Neural-network predictions:

Task: estimate the ML-r2SCAN with HSE06's shift result for amorphous zirconium-arsenic-selenium-sulfur (27 at.% Zr, 32 at.% As, 23 at.% Se and 18 at.% S) (remark: a learned potential made the glass; this method failed a lab check).
Answer: estimated Tauc band gap 1.72 eV

Task: estimate the ML-DFT-r2SCAN result for Be3N (010) in P21/m, #11.
Answer: γ_surf 1.21 J m⁻²

Q: What does ML-r2SCAN+D3 give for amorphous silicon-arsenic-antimony-tellurium (16 at.% Si, 39 at.% As, 21 at.% Sb and 24 at.% Te) (remark: a learned potential made the glass)?
A: The formation energy per atom is 0.06 eV atom⁻¹.

Task: estimate the ML-DFT-r2SCAN result for Gd11Y5O24 in C2, #5.
Answer: average electron effective mass 0.62 m_e

Task: estimate the ML-r2SCAN0 result for Cu23Hf4TeO32 in Amm2.
Answer: estimated energy gap 1.86 eV

Task: estimate the ML-r2SCAN+rVV10 result for P-6m2 MoC(11-20) on I-42m Cu2ZnGeSe4(001) (remark: this method failed a lab check).
Answer: interfacial work of separation 1.91 J m⁻²

Q: What does ML-DFT-r2SCAN give for Al7AgAs2O16 in R-3m, #166?
A: The hole effective mass is 5.9 m_e.

Q: What does ML-r2SCAN+rVV10 give for Au(001)/Ti-ended Ti2AlC(0001) (remark: this method failed a lab check)?
A: The interfacial work of separation is 4.57 J m⁻².

Task: estimate the ML-r2SCAN+rVV10 with HSE06 band edges result for Pd(111)/MoS2 monolayer (remark: this method failed a lab check).
Answer: E_c − E_F at the interface 0.93 eV

Task: estimate the ML-HSEsol result for Ba2AsBr in R-3m, #166.
Answer: ε(0) 14.1

Task: estimate the ML-DFT-r2SCAN result for MgGa2B10As6S10 in Cm, #8.
Answer: r2SCAN high-frequency relative permittivity 7.27

Task: estimate the ML-r2SCAN+rVV10 result for KCdCl3 in Pnma, #62.
Answer: estimated energy gap 4.23 eV

Task: estimate the ML-DFT-r2SCAN result for Sr2FeCrO8 in P-1, #2.
Answer: heat of formation -2.17 eV atom⁻¹

Q: What does ML-r2SCAN+rVV10 give for LaHo2S4 in Cmcm, #63?
A: The Drude plasma frequency is 2.46 eV.

Task: estimate the ML-DFT-r2SCAN result for the amorphous SiO2/AuIr interface (remark: a learned potential made the glass; this method failed a lab check).
Answer: metal gate effective work function 4.77 eV

Task: estimate the ML-DFT-r2SCAN result for Ni14Hg8Te32AsP7Pd2 in P-1, #2.
Answer: r2SCAN high-frequency relative permittivity 17.2

Q: What does ML-HSE06+SOC give for the Al0.875Ga0.125As0.3125P0.6875/InxGa1−xP (x = 0.1875) heterojunction on a (001) GaP substrate (remark: this method failed a lab check)?
A: The ΔE_v (Al0.875Ga0.125As0.3125P0.6875 relative to In0.1875Ga0.8125P) is -0.33 eV.

Task: estimate the ML model of a dielectric-dependent hybrid+SOC result for the Sr0.5Pb0.5Hf0.25Ti0.75O3/BaxSr1−xTiO3 (x = 0.5) heterojunction on a (001) SrTiO3 substrate (remark: this method failed a lab check).
Answer: ΔE_v (Sr0.5Pb0.5Hf0.25Ti0.75O3 relative to Ba0.5Sr0.5TiO3) 0.74 eV

Q: What does ML-r2SCAN+rVV10 give for H23C21N4ClO7 in P1, #1?
A: The hole effective mass is 12.0 m_e.

Task: estimate the ML-r2SCAN+rVV10 result for Ni(111)/Ta2O5(100) (remark: this method failed a lab check).
Answer: interfacial work of separation 1.23 J m⁻²

Q: What does ML-DFT-r2SCAN give for Al/Sc site exchange in ScAl4C4 in Pna21, #33 (charge: 0)?
A: The ΔE for site exchange of a nearby atom pair is 1.36 eV.

Task: estimate the ML-r2SCAN with hybrid band edges result for GaN covered by amorphous Sr0.9Al0.1O1.05 (remark: a learned potential made the glass; this method failed a lab check).
Answer: ΔE_c (Sr0.9Al0.1O1.05 relative to GaN) 1.24 eV

Task: estimate the ML-r2SCAN and r2SCAN+rVV10 result for AgHg2InSe2S2 in P21/m, #11.
Answer: ε(0) 18.1

Q: What does ML-r2SCAN with HSE06's shift give for a-Zr19.5Bi16.6O63.9 (remark: a learned potential made the glass; this method failed a lab check)?
A: The estimated Tauc band gap is 3.64 eV.

Task: estimate the ML-DFT-HSE06 result for Ni3(P2O7)2 in P1.
Answer: estimated energy gap 0.90 eV

Q: What does ML-RPBE give for Ag2ZnSiTe4 (001) in I-42m, #121?
A: The N adsorption energy (RPBE) is 1.69 eV.

Q: What does ML-r2SCAN+rVV10 with HSE06 band edges give for Rh(111)/Bi2Te3 monolayer (remark: this method failed a lab check)?
A: The E_c − E_F at the interface is -0.59 eV.

Q: What does ML-r2SCAN+rVV10 give for KLaCd2Te2S2 in R-3m?
A: The average electron effective mass is 0.35 m_e.

Task: estimate the ML-r2SCAN+rVV10 with HSE06 band edges result for orthorhombic TiP2S6(100) on top of cubic LiCl(100).
Answer: ΔE_v (TiP2S6 relative to LiCl) 0.95 eV

Task: estimate the ML-DFT-r2SCAN result for ScGa on top of diamond(110).
Answer: interfacial energy σ 3.09 J m⁻²

Q: What does ML-r2SCAN+rVV10 give for IrBi2 in P-1, #2?
A: The G is 24.5 GPa.

Task: estimate the ML-r2SCAN+rVV10 result for Tl(10-10)/MoSSe monolayer (S side down).
Answer: work per unit area to rigidly separate the interface 0.47 J m⁻²